{"formula": "Zr2S", "sg": "P-3m1", "xc": "ML-r²SCAN", "phonon-limited resistivity at 300 K [μΩ cm]": 30.6}
{"formula": "41.9TeO2·19.8La2O3·38.3HfO2 glass", "xc": "ML-r²SCAN", "remark": "a learned potential made the glass", "static dielectric constant": 18.4}
{"formula": "(110)-oriented Zn3NbSe4 surface", "sg": "P-43m, cubic", "case": "from the bulk band edges", "xc": "ML-HSE", "ionization energy [eV]": 4.93}
{"formula": "(110)-oriented MnCo2O3 surface", "sg": "Cc, monoclinic", "case": "from the bulk band edges", "xc": "ML-HSE", "ionization energy [eV]": 5.46}
{"formula": "La0.5Y0.5ScO3/SrSn0.5Ti0.5O3 on SrTiO3(001)", "xc": "an ML model of a dielectric-dependent hybrid+SOC", "remark": "this method failed a lab check", "electron barrier from the first layer into the second [eV]": -1.41}
{"formula": "(112)-oriented Cs2PtAs2 surface", "sg": "Cmcm, orthorhombic", "case": "from the bulk band edges", "xc": "ML-r²SCAN", "ionization energy [eV]": 2.50}
{"formula": "Sr2Y4Cu3Ge2Pt2", "sg": "P4/mmm, tetragonal", "xc": "ML-HSE", "predicted band gap [eV]": 0.00}
{"formula": "Cu2CdSiOS3", "sg": "Cm, monoclinic", "xc": "ML-r²SCAN", "hole mass [m_e]": 1.26}
{"formula": "AcAlCO", "sg": "R-3m, rhombohedral", "case": "300 K", "xc": "ML-r²SCAN", "isotopically pure lattice thermal conductivity [W/(m K)]": 9.0}
{"formula": "film of Hf(0001) on PbWO4(001) (scheelite structure)", "xc": "ML-r2SCAN+rVV10 with HSE06 band edges", "electron barrier [eV]": 1.14}
{"formula": "Ca2Mn(PO4)(P2O7)", "sg": "P21/c", "xc": "ML-r2SCAN+U", "hole mass [m_e]": 8.5}
{"formula": "Sr2Pd4CuGe3", "sg": "P-4m2, tetragonal", "xc": "ML-r²SCAN", "plasma frequency [eV]": 4.63}